1. Bi$_{7}$Dy$_{9}$O$_{16}$Se$_{8}$(001) surface (Amm2, #38): ML-r2SCAN γ$_{surf}$ 0.65 J/m2
2. NbPdS3 (C2/m), (110) surface: ML-r2SCAN γ$_{surf}$ 0.26 J/m2